Values estimated by a neural network.

Pr2TiO5 [#15], titanium monovacancy (VTi)
functional: ML-r2SCAN with HSE06 band edges
remark: further charges may be stable; 4f levels left out
E(0/+) - E_VBM: 1.48 eV

Cd(N2H5)2(SO4)2 [#2]
functional: ML-r2SCAN+rVV10
estimated energy band gap: 5.14 eV

BaCa(HVO4)2 [#14], at T = 300 K
functional: ML-r2SCAN
lattice thermal conductivity without isotope scattering: 1.23 W/m·K

Rh2Mo3O12 [#35], (010) slab
functional: ML-r2SCAN
r2SCAN-calculated adsorption energy E_ads for CO: -2.04 eV